Estimated by a model fitted to DFT

* trigonal MgI2(0001)/orthorhombic Sr2SnS4(100) interface: ML-estimated r2SCAN+rVV10 work of separation 0.2 J m⁻²
* TaSi2(11−21) (C40 structure)/TiAl(101) interface: ML-estimated r2SCAN+rVV10 (remark: this method has passed no lab check, and failed one on pairs that react) work of separation 3.58 J m⁻²
* layered hexagonal MgMoN2(10-10)/monoclinic ScAl3N4(010) [wurtzite (11-20)] interface: ML-estimated r2SCAN+rVV10 work of separation 1.38 J m⁻²
* tetragonal Mo5Ge3(110)/rhombohedral GeTe(11-20) interface: ML-estimated r2SCAN+rVV10 (remark: this method failed a lab check: work of separation) work of separation 2.29 J m⁻²
* cubic Laves phase NdMg2(110)/rhombohedral RbHoO2(0001) interface: ML-estimated r2SCAN+rVV10 (remark: this method failed a lab check: work of separation) work of separation 0.26 J m⁻²
* P-3m1 Ag2F(10-10) on P-3m1 PtSe2(0001): ML-estimated r2SCAN+rVV10 work of separation 0.68 J m⁻²
* Cmc21 Ag5SbS4(010) on P-3m1 Ag2BaS2(0001): ML-estimated r2SCAN+rVV10 work of separation 0.48 J m⁻²
* ε-Ni3N(0001)/orthorhombic Nb2B3(111) interface: ML-estimated r2SCAN+rVV10 work of separation 4.51 J m⁻²
* orthorhombic GdAlO3(110)/rhombohedral MgTiO3(0001) interface: ML-estimated r2SCAN+rVV10 work of separation 2.31 J m⁻²
* tetragonal Sr4P2O(101)/cubic InSb(111)A interface: ML-estimated r2SCAN+rVV10 work of separation 1.18 J m⁻²
* cubic Mo3Ga(110)/cubic BaO(100) interface: ML-estimated r2SCAN+rVV10 (remark: this method failed a lab check: work of separation) work of separation 1.75 J m⁻²
* orthorhombic Pd3S(110)/orthorhombic Ag3Sn(001) interface: ML-estimated r2SCAN+rVV10 work of separation 2.55 J m⁻²
* Fd-3m C(100) on Fdd2 Sr3P4(110): ML-estimated r2SCAN+rVV10 work of separation 2.25 J m⁻²
* Pm-3m HfRu(110) on Ibam Ti6Ge5(110): ML-estimated r2SCAN+rVV10 work of separation 3.62 J m⁻²
* orthorhombic Cu3Ge(001)/hexagonal TiSe(10-10) interface: ML-estimated r2SCAN+rVV10 work of separation 1.13 J m⁻²
* TaSi2(0001) (C40 structure)/Nb(110) interface: ML-estimated r2SCAN+rVV10 (remark: this method has passed no lab check, and failed one on pairs that react) work of separation 4.83 J m⁻²
* hexagonal NbN(10-10)/orthorhombic SrZnO2(001) interface: ML-estimated r2SCAN+rVV10 (remark: this method failed a lab check: work of separation) work of separation 1.53 J m⁻²
* orthorhombic TiSi(210)/B2 LiTl(110) interface: ML-estimated r2SCAN+rVV10 work of separation 1.52 J m⁻²
* C2/m TaTe2(20-1) on Pm-3n Nb3Ge(111): ML-estimated r2SCAN+rVV10 work of separation 2.14 J m⁻²
* P6/mmm TaB2(10-11) on Fm-3m ThSe(100): ML-estimated r2SCAN+rVV10 work of separation 2.01 J m⁻²
* P21/c Pd7Se2(100) on Cmcm TlI(010): ML-estimated r2SCAN+rVV10 (remark: this method failed a lab check: work of separation) work of separation 0.89 J m⁻²
* cubic YH2(110)/rhombohedral RbSmO2(0001) interface: ML-estimated r2SCAN+rVV10 (remark: this method failed a lab check: work of separation) work of separation 0.24 J m⁻²
* orthorhombic Y3Ge5(010)/cubic K2PdCl6(111) interface: ML-estimated r2SCAN+rVV10 (remark: this method failed a lab check: work of separation) work of separation 1.62 J m⁻²
* orthorhombic BiTaO4(010)/cubic ZnGa2O4(111) interface: ML-estimated r2SCAN+rVV10 work of separation 2.01 J m⁻²